{"compound": "TiNb2V12Mo3W11", "space_group": "P21/m", "method": "ML-r2SCAN", "shear modulus [GPa]": 70}
{"compound": "Mo2Ni3O6", "space_group": "C2/m", "method": "ML-r2SCAN+U", "shear modulus [GPa]": 76}